Surrogate-model predictions for known or invented materials (not simulated directly).

BaPtAu2Ga4 in P4/mmm by ML-r2SCAN meta-GGA -> plasma frequency 5.45 eV
ScIr2O6 in P-31m by ML-r2SCAN meta-GGA -> plasma frequency 1.42 eV
Y₂BeAu₃ in P4/mmm, #123 by ML-r2SCAN meta-GGA -> plasma frequency 5.45 eV
LuMgCo2 in Pmma by ML-r2SCAN meta-GGA -> plasma frequency 3.31 eV
RhY2Zn2Ge2 in R-3m by ML-r²SCAN+rVV10 -> plasma frequency 3.35 eV
Ba₂AgGe₃ in Fmmm, #69 by ML-r2SCAN meta-GGA -> plasma frequency 1.22 eV
YZr₉P₃Rh₂ in Cm, #8 by ML-r2SCAN meta-GGA -> plasma frequency 2.33 eV
La₂Ni₃Pt₃ in P1, #1 by ML-r2SCAN meta-GGA -> plasma frequency 2.22 eV
Mn₂VTe₈MoAu₂O₄ in P2₁/c, #14 by ML-r2SCAN meta-GGA -> plasma frequency 1.97 eV
Nb₂Sn₂C in P6₃/mmc, #194 by ML-r2SCAN meta-GGA -> plasma frequency 4.95 eV
YHfMgRh₂ in P4/mbm, #127 by ML-r2SCAN meta-GGA -> plasma frequency 3.75 eV
LaRhBi₂ in P4/nmm, #129 by ML-r²SCAN, from the Fermi surface -> ⟨ωp⟩ 4.09 eV
Ni₆PtCr in P-6m2, #187 by ML-r2SCAN meta-GGA -> plasma frequency 3.60 eV
YbAuSb in F-43m, #216 by ML-r2SCAN meta-GGA -> plasma frequency 2.51 eV
BaCa₂Co in R-3m, #166 by ML-r2SCAN meta-GGA -> plasma frequency 1.89 eV
SrRuBi in P6₃/mmc, #194 by ML-r²SCAN+rVV10 -> plasma frequency 3.53 eV